# Values estimated by a neural network for known or invented materials

| Crystal | System | Method | Remark | Formation energy with Fermi level in mid gap [eV] |
|---|---|---|---|---|
| tetragonal Cu₂BaS₂ | sulfur on the barium site (S_Ba), in the growth that favours it most | ML-r2SCAN with HSE06 band edges | further charges may be stable | 1.69 |